Compound & Method & Remark & n at 633 nm \\
\hline
amorphous Zn76Mg13Sn11 oxide & ML-r2SCAN with HSE06's shift & a learned potential made the glass; this method failed a lab check & 2.028 \\
a-Si$_{36}$H$_{36}$C$_{28}$ (ρ = 2.322 g/cm³) & ML-r2SCAN with HSE06's shift & a learned potential made the glass; this method failed a lab check & 2.407 \\
a-(ZrO$_{2}$)$_{0.45}$(SiO$_{2}$)$_{0.29}$(ZnO)$_{0.14}$(HfO$_{2}$)$_{0.12}$ & ML-r2SCAN with HSE06's shift & a learned potential made the glass; this method failed a lab check & 1.948 \\
amorphous Ge57Ir34Li9 oxynitride with 45% N & ML-r2SCAN with HSE06's shift & a learned potential made the glass; this method failed a lab check & 2.182 \\
a-Ti$_{0.7}$B$_{0.3}$O$_{0.92}$N$_{0.62}$ & ML-r2SCAN with HSE06's shift & a learned potential made the glass; this method failed a lab check & 2.496 \\
a-Si$_{0.96}$Zr$_{0.04}$O$_{1.26}$N$_{0.49}$ & ML-r2SCAN with HSE06's shift & a learned potential made the glass; this method failed a lab check & 1.658 \\
amorphous Sb45In38Zr17 oxide & ML-r2SCAN with HSE06's shift & a learned potential made the glass; this method failed a lab check & 2.071 \\
a-(ZnO)$_{0.68}$(SnO$_{2}$)$_{0.24}$(SiO$_{2}$)$_{0.08}$ & ML-r2SCAN with HSE06's shift & a learned potential made the glass; this method failed a lab check & 1.997 \\
amorphous Hf32Ta27Al24Zr17 oxide & ML-r2SCAN with HSE06's shift & a learned potential made the glass; this method failed a lab check & 2.042 \\
a-(SiO$_{2}$)$_{0.667}$(Al$_{2}$O$_{3}$)$_{0.333}$ & ML-r2SCAN with HSE06's shift & a learned potential made the glass; this method failed a lab check & 1.552 \\
a-(La$_{2}$O$_{3}$)$_{0.4}$(Y$_{2}$O$_{3}$)$_{0.2}$(ZrO$_{2}$)$_{0.224}$(HfO$_{2}$)$_{0.176}$ & ML-r2SCAN with HSE06's shift & a learned potential made the glass; this method failed a lab check & 2.067 \\
amorphous Zn60P21Ge19 oxide & ML-r2SCAN with HSE06's shift & a learned potential made the glass; this method failed a lab check & 1.781 \\
amorphous Y38Hf29Al26Sc7 oxide & ML-r2SCAN with HSE06's shift & a learned potential made the glass; this method failed a lab check & 1.954 \\
amorphous Hf47Lu41Si12 oxide & ML-r2SCAN with HSE06's shift & a learned potential made the glass; this method failed a lab check & 1.974 \\
amorphous Hf55Sr45 oxynitride with 20% N & ML-r2SCAN with HSE06's shift & a learned potential made the glass; this method failed a lab check & 2.032 \\
a-(SnO$_{2}$)$_{0.767}$(Al$_{2}$O$_{3}$)$_{0.111}$(GeO$_{2}$)$_{0.122}$ & ML-r2SCAN with HSE06's shift & a learned potential made the glass; this method failed a lab check & 1.984 \\